| formula | symmetry | system | theory | remark | result |
|---|---|---|---|---|---|
| fcc Cu (100) on a half-Heusler DyNiSb (100) substrate | - | - | ML-r²SCAN+rVV10 | this method failed a lab check | work of separation 2.4 J/m² |
| Sr solute in Mo at 550 K | - | - | ML-r²SCAN | - | free energy of segregation to grain boundaries -2.2 eV |
| junction between β-Al1.25In0.5Ga0.25O3 and β-Al0.75In0.5Ga0.75O3 grown on β-Ga2O3(010) | - | - | an ML model of a dielectric-dependent hybrid with spin–orbit coupling | this method failed a lab check | hole barrier from the first layer into the second -0.2 eV |
| In3GaIr3 | Cmmm | (010) surface | ML-RPBE | - | adsorption energy of H by RPBE -0.4 eV |